Within ML-r2SCAN, tetragonal CaMg$_{14}$In$_6$Sn$_8$Bi$_3$ (P4mm, No. 99) is found to have a spectral reflectance R(λ) at 633 nm of 66.8 %.